Neural-network predictions for known or invented materials.

AcO_x-inserted amorphous SiO2/HfO2 at a cation dose of 3.6×10¹⁴ cm⁻² by ML-DFT-r2SCAN (remark: a learned potential made the glass; this method failed a lab check; the HfO2 is largely crystalline) → threshold shift -0.599 V
(Sr,Y)Ox-inserted amorphous SiO2/HfO2 (inserted cations: 75% Sr, 25% Y) by ML-DFT-r2SCAN (remark: a learned potential made the glass; this method failed a lab check; the HfO2 is largely crystalline) → threshold shift -1.012 V
(Cs,Ta)Ox-inserted amorphous SiO2/HfO2 (inserted cations: 75% Cs, 25% Ta) by ML-DFT-r2SCAN (remark: a learned potential made the glass; this method failed a lab check; the HfO2 is largely crystalline) → threshold shift -1.679 V
(Nd,Tl)Ox-inserted amorphous SiO2/HfO2 (inserted cations: 75% Nd, 25% Tl) by ML-DFT-r2SCAN (remark: a learned potential made the glass; this method failed a lab check; the HfO2 is largely crystalline) → threshold shift -0.730 V